Estimated by a model fitted to DFT

Q: What does ML-r2SCAN+rVV10 give for the tetragonal W2B(211)/cubic SrTiO3(100) interface (remark: this method failed a lab check: work of separation)?
A: The ideal work of separation (W_sep) is 2.28 J/m².